Values estimated by a neural network for known or invented materials (not calculations).

- Ba6NaO6F (space group R-3): ML-r²SCAN ε∞ (r2SCAN) 3.62
- WAg2CaS4 (space group P1): ML-r²SCAN high-frequency dielectric constant 8.01
- BiMg2Se3F (space group P4): ML-HSE06 high-frequency dielectric constant 8.1
- GaCdAsS (space group Pmn21): ML-r²SCAN ε∞ (r2SCAN) 8.2